Estimated by a model fitted to DFT

Sc2O3 (space group Ia-3), Cu migration by the interstitial mechanism, bixbyite, charge +1
functional: ML-predicted r2SCAN meta-GGA
migration barrier: 0.71 eV